Machine-learning estimates for materials that may not exist:

Si(As) in AsO5Sb [P212121, #19] was studied in ML-r²SCAN with HSE06 band edges (remark: further charges may be stable), where its ε(0/−) − E_v equals 1.52 eV. Within ML-r²SCAN+U and HSE06, BaInO6TiY [Pc, #7] is found to have an electronic contribution to the dielectric constant of 4.42. Within ML-r²SCAN, Nb3PSe3 [P63/m, #176] is found to have an estimated bandgap energy of 0.00 eV. Within ML-r²SCAN, SSc2Y [R3m, #160] is found to have a plasma energy ħω_p of 1.99 eV. PdPtNi2 [P21] was studied in ML-r²SCAN, where its K_0 equals 207 GPa. Within an ML model of the study of adsorption in HSE06+D4 (starting from r²SCAN's structures), a Hf2NSn2(0001) slab [P-3m1, #164] is found to have a H* adsorption energy ΔE_ads (hybrid DFT, HSE06+D4) of -0.01 eV. C(i) in Cu3NbPo4 [P-43m, #215] was studied in an ML model of the study of a defect (r²SCAN+rVV10, against HSE06's band edges) (remark: further charges may be stable), where its ΔH_f of the defect at E_F = E_VBM + E_g/2 in its most favorable growth limit equals 3.90 eV. W on β-Ga2O3(010) was studied in ML-r²SCAN, where its interfacial energy σ equals 2.02 J/m^2.